Estimates from a network trained on simulations for possibly hypothetical materials (not simulated directly).

formula; space group; system; functional; remark; result
72Ta2O5–17Nb2O5–11Y2O3 glass (mol%); -; -; ML-r²SCAN; a learned potential made the glass; static relative permittivity 19.4
ScBi2AlO6; C2/c; -; ML-r²SCAN; without LO-TO splitting; highest Γ-point phonon frequency 701 1/cm
tetragonal SrAcZnAsO6; P4/nmm, tetragonal; Va_O^×, O-rich regime; ML-r²SCAN; -; E_f 3.91 eV
Zr(HPO3)2; P-3; N on P's site, in the growth that favours it most; ML-r²SCAN with HSE06 band edges; further charges may be stable; formation energy with the Fermi level at midgap 5.81 eV
triclinic K2U3Te4O18; P-1, triclinic; -; ML-r²SCAN; -; CBM effective mass 43 mₑ
triclinic intermetallic CrCoIr3; P-1, triclinic; -; ML-r²SCAN; -; E_form -0.09 eV atom⁻¹
Zn(0001)/MoS2 monolayer contact; -; -; ML-r²SCAN+rVV10 with HSE06 band edges; this method failed a lab check; n-type barrier height 0.37 eV
Na6RuPb4Cl24; P-31m; -; ML-HSE; -; predicted band gap 1.36 eV
monoclinic lanthanum bismuth telluride LaBi3Te6; P21/m, monoclinic; H_i, at the defect's most favorable μ limit; ML-r²SCAN+rVV10 with HSE06 band edges; further charges may be stable; formation energy with the Fermi level at midgap 1.57 eV
largely disordered AuTi gate on a-Al2O3; -; -; ML-r²SCAN; "a learned potential made the glass; this method failed a lab check"; effective work function 4.02 eV
Mo(100)/MoSi2N4 monolayer contact; -; -; ML-r²SCAN+rVV10 with HSE06 band edges; this method failed a lab check; n-type barrier height -0.05 eV
3C-SiC(001) with an ErAu overlayer; -; -; ML-r²SCAN with HSE06 band edges; "this method failed a lab check; 4f levels left out"; n-type barrier height 0.43 eV
Al0.1875Ga0.8125As0.4375P0.5625–AlAs1−xPx (x = 0.3125) heterointerface, pseudomorphic on GaP(001); -; -; ML-HSE06 + SOC; this method failed a lab check; valence band step from the second layer to the first layer 0.31 eV
(212)-oriented tetragonal intermetallic HfSnRh2 surface; P4/mmm, tetragonal; -; ML-r²SCAN; -; work function φ 4.16 eV
orthorhombic niobium iron boride NbFe2B4; Immm, orthorhombic; iron–niobium anti-site defect pair, charge: 0; ML-r²SCAN; -; ΔE for site exchange of a nearby atom pair 2.16 eV
hexagonal intermetallic Ag3CdV2; P-6m2, hexagonal; -; ML-r²SCAN; -; predicted band gap 0.00 eV